Neural-network predictions for possibly hypothetical materials (not simulated directly)

## bilayer Bi2S3
ML-r²SCAN+rVV10 results
remark: this method failed a lab check
work of separation: 0.271 J m-2

## Mn [I4̄3m], titanium dissolved at low concentration
ML-DFT (r2SCAN) results
enthalpy of dissolution of the solute from its elemental form: -0.53 eV

## Hf₀.₆La₀.₄O₁.₈ on GaAs
ML-r²SCAN with hybrid band edges results
remark: a learned potential made the glass; this method failed a lab check
electron injection barrier: 2.09 eV

## Na₂MnO₄ [Pnma]
ML-r²SCAN+U results
remark: without LO-TO splitting
highest Γ-point phonon frequency: 944 cm⁻¹

## Ag₂In₂TeSe₃ [C2], vanadium on the Se site
ML-hybrid DFT (HSE06) results
remark: further charges may be stable
(+/0) donor level above the valence band: 0.35 eV

## AgTc on amorphous Al2O3 with 2 O/nm² between them
ML-DFT (r2SCAN) results
remark: a learned potential made the glass; this method failed a lab check
gate electrode EWF: 4.60 eV

## WRh₃–Si(111) interface
ML-r²SCAN with HSE06 band edges results
remark: this method failed a lab check
barrier height ΦBn: 0.64 eV

## amorphous Ge₉S₉₁
an ML model of a learned potential results
ρ: 2.10 g/cm³

## film of Ba(110) on layered boron nitride-type BN(0001)
ML-r²SCAN+rVV10 results
remark: this method failed a lab check
work of separation: 0.33 J m-2

## β-Al1.25Ga0.75O3/β-Al0.5In0.5GaO3 on β-Sc2O3(001)
an ML model of a dielectric-dependent hybrid with spin–orbit coupling results
remark: this method failed a lab check
electron barrier from β-Al₁.₂₅Ga₀.₇₅O₃ into β-Al₀.₅In₀.₅GaO₃: -1.12 eV

## amorphous 43.6MgO-21.8In₂O₃-28.2ZnO-6.4Ga₂O₃ (mol%)
ML-r²SCAN+rVV10 results
remark: a learned potential made the glass
formation energy E_f: -2.07 eV per atom

## NaSbO₃/PbSnO₃ heterostructure, strained to LaInO₃ (001)
an ML model of a dielectric-dependent hybrid with spin–orbit coupling results
remark: this method failed a lab check
hole barrier from NaSbO₃ into PbSnO₃: -0.81 eV